# Values estimated by a neural network for real and hypothetical materials (not simulated directly)

| formula | symmetry | method | G-modulus [GPa] |
|---|---|---|---|
| Ga1 K1 O2 | R-3c | ML-r2SCAN+rVV10 | 31.3 |
| In5 Ni1 Y1 | P4/mmm | ML-r2SCAN | 31.5 |
| RhSbBr6 | C2 | ML-r2SCAN+rVV10 | 7.6 |
| F7 Nb1 Rb2 | C2/c | ML-r2SCAN | 10.3 |
| LiCdZnGaO4 | Pc | ML-r2SCAN | 36.5 |
| Na3 Nd5 Se8 | R-3m | ML-r2SCAN | 31.0 |
| Br1 O2 Pb1 Sb1 | Cmcm | ML-r2SCAN | 25.1 |
| In1 Nd1 Pt1 | P-62m | ML-r2SCAN | 32.7 |
| Ag2 S6 Sc2 Ti1 | P-31m | ML-r2SCAN | 20.4 |
| Ge1 Mn1 O12 P4 | C2/c | ML-r2SCAN+U | 28.2 |
| C6H4BrNO2Sn | C2/c | ML-r2SCAN+rVV10 | 6.2 |
| As1 Ni1 | P63/mmc | ML-r2SCAN | 55 |